# Values estimated by a neural network for materials that may not exist

When PrInBi (Cmcm) is calculated with ML-r2SCAN+rVV10, quasi-harmonic to first order, the r²SCAN orientation-averaged coefficient of linear thermal expansion at 300 K is 14 ppm/°C. We ran ML-HSE06 with spin–orbit coupling on the junction between InAsP (P fraction 0.25) and Al₀.₇₅Ga₀.₂₅As₀.₂₅Sb₀.₇₅ (substrate: GaSb(001)) (remark: this method failed a lab check) and found that its band offset CBM(Al₀.₇₅Ga₀.₂₅As₀.₂₅Sb₀.₇₅) − CBM(InAs₀.₇₅P₀.₂₅) is 1.2 eV. When Mn₃ReIr₂O₁₂ (P2/c) is calculated with ML-r2SCAN+U+rVV10, the modulus of rigidity is 87 GPa. We ran ML-DD-RSH-CAM on a Ta-for-Li substitution (TaLi) in Li₈N₂O (I4₁md) (remark: further charges may be stable) and found that its (0/1-) thermodynamic transition level above the valence band edge is 4.0 eV. When the junction between AlGaP (Al fraction 0.8125) and AlAsP (P fraction 0.625) (substrate: GaAs(110)) is calculated with ML-HSE06 with spin–orbit coupling (remark: this method failed a lab check), the band offset CBM(AlAs₀.₃₇₅P₀.₆₂₅) − CBM(Al₀.₈₁₂₅Ga₀.₁₈₇₅P) is 0.0 eV. When KDy₂Cl₇ (P2₁/c) is calculated with ML-r2SCAN+rVV10, the ΔH_f is -2.6 eV atom⁻¹. When the Al₃Mn–a-Al₂O₃ interface is calculated with ML-DFT (r2SCAN) (remark: a learned potential made the glass), the W_sep (unrelaxed) is 1.3 J/m^2. We ran an ML model of a learned potential on melt-quenched amorphous Ge₁₁As₁₂Sb₂₄Te₄₆Se₇ and found that its mass density (ρ) is 5.6 g/cc. We ran ML-DFT (r2SCAN) on the (21-1) surface of C10H8N2O4Zn (P-1) (from the bulk band edges) and found that its IP is 6.5 eV. When the (10-12) surface of Cs2LiRhCl6 (P-3m1) (from the bulk band edges) is calculated with ML-hybrid DFT (HSE06), the IP is 7.3 eV. We ran an ML model of a dielectric-dependent hybrid with spin–orbit coupling on the junction between NaNbO₃ and KNb₀.₂₅Sb₀.₇₅O₃ (substrate: NaNbO₃(001)) (remark: this method failed a lab check) and found that its band offset CBM(KNb₀.₂₅Sb₀.₇₅O₃) − CBM(NaNbO₃) is -0.2 eV. When Ni₆OF₁₁ (R3c) is calculated with ML-hybrid DFT (HSE06), the estimated band gap is 2.6 eV.